Properties predicted by machine learning for materials that may not exist (not first-principles results).

Calculations on As1 Rh1 Zn1 (P4/nmm, #129) with ML-r2SCAN (remark: probably metallic, and in good metals electrons carry most of the heat) yield a κL,min of 0.825 W/(m·K). With ML-r2SCAN+rVV10, we obtain for Cd2 Se2 Sn1 Te2 Zn1 (C2, #5) a κL,min of 0.353 W/(m·K). Calculations on In1 Rh6 Ru5 (Immm, #71) with ML-r2SCAN (remark: probably metallic, and in good metals electrons carry most of the heat) yield a κL,min of 1.24 W/(m·K). Calculations on GaRh2 (Immm) with ML-r2SCAN (remark: probably metallic, and in good metals electrons carry most of the heat) yield a κL,min of 1.08 W/(m·K).